Predictions of a model fitted to DFT for known or invented materials (not calculations).

sodium niobate/barium zirconate heterojunction (substrate: LaScO₃(001)); an ML model of a dielectric-dependent hybrid with spin–orbit coupling (remark: this method failed a lab check); barrier height for holes going from NaNbO₃ to BaZrO₃ 0.53 eV
SrZr0.25Ti0.75O3/LaScO3 on SrZr0.75Ge0.25O3(001); an ML model of a dielectric-dependent hybrid with spin–orbit coupling (remark: this method failed a lab check); barrier height for holes going from SrZr₀.₂₅Ti₀.₇₅O₃ to LaScO₃ 0.18 eV